| crystal | theory | remark | result |
|---|---|---|---|
| amorphous (SiO$_2$)$_{0.917}$(Al$_2$O$_3$)$_{0.042}$(TiO$_2$)$_{0.042}$ | ML-r²SCAN | a learned potential made the glass | estimated energy gap including band tails 3.85 eV |
| amorphous Si49Al43La8 oxide | ML-r²SCAN | a learned potential made the glass | estimated energy gap including band tails 4.29 eV |
| amorphous Sb12Ge8S80 | ML-r²SCAN+D3 | a learned potential made the glass | estimated energy gap excluding band tails 1.91 eV |
| a-As$_{25}$S$_{52}$Sb$_{23}$ | ML-HSE06 | a learned potential made the glass | estimated energy gap excluding band tails 2.26 eV |
| amorphous Al64Si14Sc14Ti8 oxide | ML-HSE06 | a learned potential made the glass | estimated energy gap including band tails 4.67 eV |
| a-Y$_{0.56}$Si$_{0.34}$La$_{0.1}$O$_x$N$_y$ (N/(N+O) = 0.17) | ML-HSE06 | a learned potential made the glass | estimated energy gap including band tails 4.40 eV |
| a-As$_{26}$Te$_{74}$ | ML-HSE06 | a learned potential made the glass | estimated energy gap excluding band tails 1.22 eV |
| a-As$_4$Ge$_{11}$Se$_{62}$Si$_6$Te$_{17}$ | ML-HSE06 | a learned potential made the glass | estimated energy gap excluding band tails 2.04 eV |